ML-r²SCAN with HSE06 band edges predicts that a zirconium atom occupying a lanthanum lattice site in SrLaMgTaO₆ [#7] (Δμ at the growth limit of lowest defect ΔH_f) (remark: further charges may be stable) has a formation energy with Fermi level at valence band top (charge -1) of 7.64 eV.
ML-r²SCAN with HSE06 band edges gives Ir vacancy in Sn2TeIr2Se [P21] (in the growth that favours it most) (remark: further charges may be stable) a formation energy with Fermi level at valence band top (charge -1) of 2.10 eV.
ML-r²SCAN with HSE06 band edges predicts that a lithium vacancy in LiBi₂InS₅ [#36] (Δμ at the growth limit of lowest defect ΔH_f) (remark: further charges may be stable) has a formation energy with Fermi level at valence band top (charge -1) of 1.34 eV.
ML-r²SCAN with HSE06 band edges predicts that a carbon atom occupying a nitrogen lattice site in ordered Ga₀.₂₅Al₀.₇₅N [#31] (Δμ at the growth limit of lowest defect ΔH_f) (remark: further charges may be stable) has a formation energy with Fermi level at valence band top (charge -1) of 5.20 eV.
ML-r²SCAN+rVV10 with HSE06 band edges gives a gallium atom occupying a germanium lattice site in germanous oxide (GeO) [#29] (Δμ at the growth limit of lowest defect ΔH_f) (remark: further charges may be stable) a formation energy with Fermi level at valence band top (charge -1) of 2.35 eV.
ML-r²SCAN+rVV10 with HSE06 band edges predicts that Si on Ga's site in Ga4AlSb5 [R3m] (in the growth that favours it most) (remark: further charges may be stable) has a formation energy with Fermi level at valence band top (charge -1) of 2.62 eV.
ML-r²SCAN with HSE06 band edges predicts that a barium atom occupying a rubidium lattice site in NASICON-type RbSn₂(PO₄)₃ (Δμ at the growth limit of lowest defect ΔH_f) (remark: further charges may be stable) has a formation energy with Fermi level at valence band top (charge -1) of 6.53 eV.
ML-r²SCAN with HSE06 band edges gives a zirconium atom occupying a thulium lattice site in thulium dititanate (Tm₂Ti₂O₇) [#227] (Δμ at the growth limit of lowest defect ΔH_f) (remark: further charges may be stable) a formation energy with Fermi level at valence band top (charge -1) of 5.24 eV.
ML-r²SCAN+rVV10 with HSE06 band edges predicts that a lithium atom occupying a cadmium lattice site in CsErCdTe₃ [#63] (Δμ at the growth limit of lowest defect ΔH_f) (remark: further charges may be stable) has a formation energy with Fermi level at valence band top (charge -1) of 0.70 eV.
ML-r²SCAN with HSE06 band edges predicts that a tellurium antisite on the selenium site in Ga₂TeSe₂ [#109] (Δμ at the growth limit of lowest defect ΔH_f) (remark: further charges may be stable) has a formation energy with Fermi level at valence band top (charge -1) of 2.86 eV.
ML-r²SCAN with HSE06 band edges predicts that a silicon atom occupying an aluminum lattice site in copper aluminium disulphide (CuAlS₂) [#122] (Δμ at the growth limit of lowest defect ΔH_f) (remark: further charges may be stable) has a formation energy with Fermi level at valence band top (charge -1) of 4.05 eV.
ML-r²SCAN+rVV10 with HSE06 band edges predicts that an arsenic vacancy in Sr₂CaAs₂ [#72] (Δμ at the growth limit of lowest defect ΔH_f) (remark: further charges may be stable) has a formation energy with Fermi level at valence band top (charge -1) of 3.47 eV.
ML-r²SCAN+rVV10 with HSE06 band edges gives a nitrogen atom occupying a selenium lattice site in ordered BaSe₀.₈S₀.₂ [#71] (Δμ at the growth limit of lowest defect ΔH_f) (remark: further charges may be stable) a formation energy with Fermi level at valence band top (charge -1) of 3.50 eV.
ML-r²SCAN+rVV10 with HSE06 band edges predicts that a zirconium atom occupying a scandium lattice site in AgSc₅Se₈ [#111] (Δμ at the growth limit of lowest defect ΔH_f) (remark: further charges may be stable) has a formation energy with Fermi level at valence band top (charge -1) of 2.80 eV.
ML-r²SCAN with HSE06 band edges gives N on S's site in K3Bi2ScS6 [P-3m1] (in the growth that favours it most) (remark: further charges may be stable) a formation energy with Fermi level at valence band top (charge -1) of 3.87 eV.
ML-r²SCAN with HSE06 band edges predicts that Co on Ba's site in Ba3Y8ZnO16 [P-4m2] (in the growth that favours it most) (remark: further charges may be stable) has a formation energy with Fermi level at valence band top (charge -1) of 4.80 eV.
ML-r²SCAN with HSE06 band edges predicts that a nitrogen vacancy in SrSiN₂ [#33] (Δμ at the growth limit of lowest defect ΔH_f) (remark: further charges may be stable) has a formation energy with Fermi level at valence band top (charge -1) of 5.79 eV.
ML-r²SCAN+rVV10 with HSE06 band edges gives the arsenic self-interstitial in InB₃As₄ [#215] (Δμ at the growth limit of lowest defect ΔH_f) (remark: further charges may be stable) a formation energy with Fermi level at valence band top (charge -1) of 5.41 eV.
ML-r²SCAN+rVV10 with HSE06 band edges predicts that Bi vacancy in La5Bi8 [C2/m] (in the growth that favours it most) (remark: further charges may be stable) has a formation energy with Fermi level at valence band top (charge -1) of 1.28 eV.
ML-r²SCAN with HSE06 band edges predicts that a lithium atom occupying a strontium lattice site in SrSi₇P₁₀ [#1] (Δμ at the growth limit of lowest defect ΔH_f) (remark: further charges may be stable) has a formation energy with Fermi level at valence band top (charge -1) of 1.82 eV.
ML-r²SCAN with HSE06 band edges gives Gd on Na's site in RbNa2BO3 [Pmmn] (in the growth that favours it most) (remark: further charges may be stable) a formation energy with Fermi level at valence band top (charge -1) of 8.99 eV.
ML-r²SCAN with HSE06 band edges gives Ti on Al's site in Sr3AlF9 [Pnma] (in the growth that favours it most) (remark: further charges may be stable) a formation energy with Fermi level at valence band top (charge -1) of 7.68 eV.
ML-r²SCAN+rVV10 with HSE06 band edges gives a selenium vacancy in MgIn₄P₄Se [#160] (Δμ at the growth limit of lowest defect ΔH_f) (remark: further charges may be stable) a formation energy with Fermi level at valence band top (charge -1) of 2.96 eV.
ML-r²SCAN with HSE06 band edges gives a bromine atom occupying a sulfur lattice site in Y₃TiAg₆PS₁₂ [#156] (Δμ at the growth limit of lowest defect ΔH_f) (remark: further charges may be stable) a formation energy with Fermi level at valence band top (charge -1) of 2.83 eV.